Learned estimates of DFT results

formula; symmetry; theory; low-frequency dielectric constant
Ga2GeO4F2; Pnma, #62; ML-DFT (r2SCAN); 8.2
CuLiSe2; P2_1/c, #14; ML-r2SCAN and HSE06; 15.2
BiSc7Se12; Fddd, #70; ML-r2SCAN and r2SCAN+rVV10; 27.5
Cr2AlTlO8; C2/m, #12; ML-DFT (r2SCAN); 9.8
silver bismuth sulfide; P3m1, #156; ML-DFT (r2SCAN); 57.5
Ba3GeO; Pnma; ML-r2SCAN and r2SCAN+rVV10; 33.8
YBiV2O8; I-4m2; ML-DFT (r2SCAN); 25.5
Ag2Nb5PO16; Pnc2, #30; ML-r2SCANh; 43.4
Co3La3SiH3O11; R3m, #160; ML-DFT (r2SCAN); 17.7
Ti10Br22Cl5; P42/nmc; ML-r2SCAN+U+rVV10 and HSE06; 8.1
Li2Ni(CO3)2; P21/c; ML-DFT (r2SCAN); 6.9
RuHg3MnRaO8; P1, #1; ML-r2SCAN+U and HSE06; 13.8